# Predictions of a model fitted to DFT for possibly hypothetical materials

With ML-r2SCAN+SOC, we obtain for K6Rb6Zn3As2P4 (P31m, No. 157) a conduction-band spin-splitting coefficient α of 0.0665 eV Å.
Calculations on CsRbNa2I4 (P2/m) with ML-r2SCAN+SOC yield a conduction-band spin-splitting coefficient α of 0.0000 eV Å.
Calculations on TlAsS2 (P-1, No. 2) with ML-r2SCAN+SOC yield a conduction-band spin-splitting coefficient α of 0.0000 eV Å.
Calculations on Rb2Ga2As2O (I4/mmm, No. 139) with ML-r2SCAN+SOC yield a conduction-band spin-splitting coefficient α of 0.0000 eV Å.
With ML-r2SCAN+SOC, we obtain for C10H10N4InS4 (C2/m, No. 12) a conduction-band spin-splitting coefficient α of 0.0000 eV Å.
With ML-r2SCAN+SOC, we obtain for GeTaO4 (Cc) a conduction-band spin-splitting coefficient α of 0.1580 eV Å.
Calculations on BaMgBiI (R-3m) with ML-r2SCAN+SOC yield a conduction-band spin-splitting coefficient α of 0.0000 eV Å.
With ML-r2SCAN+SOC, we obtain for KPaZrO5 (C2/c, No. 15) a conduction-band spin-splitting coefficient α of 0.0000 eV Å.
Calculations on RbSrBr3 (R-3, No. 148) with ML-r2SCAN+SOC yield a conduction-band spin-splitting coefficient α of 0.0000 eV Å.
With ML-r2SCAN+SOC, we obtain for C14H24Cu2O22 (P-1, No. 2) a conduction-band spin-splitting coefficient α of 0.0000 eV Å.
With ML-r2SCAN+SOC, we obtain for alluaudite-type NaCdIn2(PO4)3 a conduction-band spin-splitting coefficient α of 0.0000 eV Å.
With ML-r2SCAN+SOC, we obtain for MgSr8As6 (R-3, No. 148) a conduction-band spin-splitting coefficient α of 0.0000 eV Å.
Calculations on Pb2SbF7 (Cmc2_1, No. 36) with ML-r2SCAN+SOC yield a conduction-band spin-splitting coefficient α of 0.3013 eV Å.
With ML-r2SCAN+SOC, we obtain for C2H2BrN3Zn (P2_1/c, No. 14) a conduction-band spin-splitting coefficient α of 0.0000 eV Å.
Calculations on CsBiMgTe3 (Cmcm, No. 63) with ML-r2SCAN+SOC yield a conduction-band spin-splitting coefficient α of 0.0000 eV Å.
Calculations on Y7Si2NBr12 (P-1, No. 2) with ML-r2SCAN+SOC yield a conduction-band spin-splitting coefficient α of 0.0000 eV Å.
Calculations on Tl3OI (P6_3/mmc, No. 194) with ML-r2SCAN+SOC yield a conduction-band spin-splitting coefficient α of 0.0000 eV Å.
Calculations on NaTlZrF6 (P-31c, No. 163) with ML-r2SCAN+SOC yield a conduction-band spin-splitting coefficient α of 0.0000 eV Å.
Calculations on C13H16N4O4Se (P-1) with ML-r2SCAN+SOC yield a conduction-band spin-splitting coefficient α of 0.0000 eV Å.
Calculations on K2W2MoO10 (P2_1/c, No. 14) with ML-r2SCAN+SOC yield a conduction-band spin-splitting coefficient α of 0.0000 eV Å.
Calculations on Sr3Tl6HgHS7 (P21/c) with ML-r2SCAN+SOC yield a conduction-band spin-splitting coefficient α of 0.0000 eV Å.
Calculations on YBi2O4F (P4/mmm, No. 123) with ML-r2SCAN+SOC yield a conduction-band spin-splitting coefficient α of 0.0000 eV Å.
With ML-r2SCAN+SOC, we obtain for CuInSb2Se5 (Cmc2_1, No. 36) a conduction-band spin-splitting coefficient α of 0.2061 eV Å.
With ML-r2SCAN+SOC, we obtain for Ba5CaO6 (C2/m, No. 12) a conduction-band spin-splitting coefficient α of 0.0000 eV Å.